Q: What does ML-r2SCAN give for Hf₅O₂ (P4₂/mnm, #136)?
A: The absorption of a small sphere in water (400 to 700 nm) is 15.0 μm²/μm³.